Machine-learning estimates, not calculations

film of orthorhombic CrB (111) on tetragonal SrNb4O6 (001) / surrogate r²SCAN+rVV10 / W_sep 1.59 J/m²
film of 3C-Ag (110) on orthorhombic PtGeSe (100) / surrogate r²SCAN+rVV10 (remark: this method failed a lab check: work of separation) / W_sep 1.53 J/m²
film of corundum-type Cr2O3 (0001) on orthorhombic TlAgTe (001) / surrogate r²SCAN+rVV10 / W_sep 1.15 J/m²
film of cubic LaB6 (111) on face-centered cubic Th (111) / surrogate r²SCAN+rVV10 / W_sep 2.27 J/m²
film of cubic LaB6 (111) on cubic LaS (100) / surrogate r²SCAN+rVV10 / W_sep 1.13 J/m²
film of monoclinic CoGe (100) on tetragonal CuAl2 (101) / surrogate r²SCAN+rVV10 / W_sep 2.83 J/m²
film of orthorhombic GdScO3 (001) on orthorhombic RuP2 (001) / surrogate r²SCAN+rVV10 / W_sep 1.8 J/m²
film of tetragonal ZnF2 (100) on monoclinic Cu2GeSe3 (010) / surrogate r²SCAN+rVV10 / W_sep 0.39 J/m²
film of cubic YB12 (111) on body-centered cubic Ta (110) / surrogate r²SCAN+rVV10 / W_sep 7.52 J/m²
film of hexagonal Re (10-10) on NaCl-type KH (100) / surrogate r²SCAN+rVV10 (remark: this method failed a lab check: work of separation) / W_sep 1.19 J/m²
Cr (110) bonded to YTaO4 (010) (M′-fergusonite type) / surrogate r²SCAN+rVV10 (remark: this method failed a lab check: a work of adhesion's change between two substrates) / W_sep 1.48 J/m²
P-3m1 Mg3Sb2(10-11) on R-3m NaYS2(0001) / surrogate r²SCAN+rVV10 / W_sep 0.62 J/m²
film of orthorhombic IrGe (001) on tetragonal TiSb2 (101) / surrogate r²SCAN+rVV10 / W_sep 1.98 J/m²
CuZn (110) bonded to Ni2Si (100) (Co2Si type) / surrogate r²SCAN+rVV10 (remark: this method has passed no lab check, and failed one on pairs that react) / W_sep 3.03 J/m²
film of hexagonal Pt2Ge (10-10) on tetragonal Sr4As2O (001) / surrogate r²SCAN+rVV10 (remark: this method failed a lab check: work of separation) / W_sep 1.93 J/m²
Pm-3m TiTc(100) on P42/mmc PtS(001) / surrogate r²SCAN+rVV10 (remark: this method failed a lab check: work of separation) / W_sep 3.97 J/m²